Values estimated by a neural network for possibly hypothetical materials (not first-principles results).

ML-r²SCAN+U+rVV10 predicts that monoclinic AlI3 (aluminum triiodide) (C2/m, No. 12) has a hole eff. mass of 1.77 m0.

ML-r²SCAN+rVV10 gives trigonal Ca8Co3IrTe24 (0001) (P-3m1, No. 164) a surface energy of 0.22 J/m^2.

ML-r²SCAN+rVV10 predicts that monoclinic AlGaLu2N4 (100) (Cm, No. 8) has a surface energy of 1.60 J/m^2.

ML-r²SCAN and r²SCAN+rVV10 predicts that orthorhombic Ga2Se5 (Cmc21, No. 36) has a static dielectric constant κ of 17.4.

ML-r2SCAN predicts that the Te_Se–Se_Te double antisite in rhombohedral ordered ZnSe0.5Te0.5 (R3m, No. 160) (charge: 0) has a formation energy of a close antisite pair of -0.10 eV.

ML-PBEsol predicts that Lu8Al8Cu7P (P-62m) has an intrinsic resistivity at 300 K of 35.0 μΩ·cm.

ML-r²SCAN+rVV10 predicts that Mg0.65Te0.21Al0.14Ox glass (remark: a learned potential made the glass) has a mass density of 3.94 g cm⁻³.

ML-r2SCAN gives Tb5GeSi2 (I4/mcm) a bulk modulus B of 70 GPa.